Output of a DFT surrogate for possibly hypothetical materials.

formula; space group; functional; valence band maximum below the vacuum level [eV]
(110) Li₂BeGeS₄ surface; I-4, #82; ML-r²SCAN; 6.4